Task: estimate the ML-r2SCAN result for orthorhombic SrSn2Ge2Rh4 (space group Aea2).
Answer: position of the reflectivity dip 521 nm